According to ML-r2SCAN, a film of Hf₂Cu on Cd₂SeTe(110) has an interfacial energy γ of 0.11 J/m2.

At the ML-HSE06 level, C18H15FY2O2 (P1) shows a predicted band gap Eg of 3.80 eV.

At the ML model of the study of a defect (r2SCAN+rVV10, against HSE06's band edges) level, interstitial Au in triclinic CsW₂(NO₂)F₁₄ (P1̄) (remark: further charges may be stable) shows an energy of formation of the defect with the Fermi energy at the gap centre, in the growth limit that favours it of 1.42 eV.

According to ML-r2SCAN, Co₃Ir in contact with a-Al₂O₃, with 7 O/nm² at the interface (remark: a learned potential made the glass; this method failed a lab check) has an effective work function (EWF) of 5.89 eV.